Estimated by a model fitted to DFT

According to ML-estimated HSE06, a P_Si-Be_i pair in sinoite (N2OSi2) (remark: shallow levels aren't counted) has a trap level E_t − E_v (+1/-1) of 4.56 eV. At the estimated HSE06 level, a Be_C-Sc_Si pair in 4H-CSi in No. 186 (remark: shallow levels aren't counted) shows a trap level E_t − E_v (+3/+2) of 0.01 eV. According to ML-predicted HSE06, a F_O-Mo_Ce pair in ceria (CeO2) in No. 225 (remark: shallow levels aren't counted) has a trap level E_t − E_v (+2/+1) of 2.69 eV. At the surrogate HSE06 level, B on Hf's site next to Sc on Hf's site in monoclinic HfO2 in P21/c (remark: shallow levels aren't counted) shows a trap level E_t − E_v (0/-2) of 1.33 eV. According to ML-predicted HSE06, a C_F-Sr_Ca pair in CaF2 in No. 225 (remark: shallow levels aren't counted) has a trap level E_t − E_v (0/-1) of 5.25 eV. At the ML-predicted HSE06 level, a P_N-O_i pair in GaN (remark: shallow levels aren't counted) shows a trap level E_t − E_v (+2/0) of 0.98 eV. According to surrogate HSE06, an Y_Zr-Zn_Zr pair in ordered Hf0.5Zr0.5O2 in No. 7 (alloy with ordered site occupancy) (remark: shallow levels aren't counted) has a trap level E_t − E_v (+1/0) of 0.63 eV. According to ML-predicted HSE06, a Ga_Si-V_N pair in beta-N4Si3 in No. 176 (remark: shallow levels aren't counted) has a trap level E_t − E_v (0/-1) of 3.62 eV. At the ML-predicted HSE06 level, a Pd_Si-Si_i pair in Si (remark: shallow levels aren't counted) shows a trap level E_t − E_v (0/-1) of 0.96 eV. According to ML-predicted HSE06, an In_Al-Si_Al pair in AlN (remark: shallow levels aren't counted) has a trap level E_t − E_v (+1/-1) of 5.34 eV. According to estimated HSE06, a Re_Zn-Si_Zn pair in OZn (remark: shallow levels aren't counted) has a trap level E_t − E_v (+5/+4) of 0.55 eV. According to estimated HSE06, an In_Zr-Zn_Zr pair in monoclinic O2Zr (remark: shallow levels aren't counted) has a trap level E_t − E_v (-1/-3) of 1.62 eV. At the ML-predicted HSE06 level, a N_O-S_O pair in α-Al2O3 in No. 167 (remark: shallow levels aren't counted) shows a trap level E_t − E_v (0/-1) of 3.33 eV. According to surrogate HSE06, a Hf_Mo-Mo_S pair in 2H-MoS2 (remark: shallow levels aren't counted) has a trap level E_t − E_v (0/-1) of 0.43 eV. According to ML-predicted HSE06, a P_Ga-W_Ga pair in AsGa (remark: shallow levels aren't counted) has a trap level E_t − E_v (+1/0) of 1.04 eV. According to ML-estimated HSE06, an As_C-Fe_i pair in diamond (C) (remark: shallow levels aren't counted) has a trap level E_t − E_v (0/-1) of 4.66 eV.